These calculated values have been blurred a little, so none is exact

Q: What does approximate HSE give for the Nb-F pair (NbHf–FO) in monoclinic HfO2?
A: The transition level below conduction band (+2/+1) is 2.42 eV.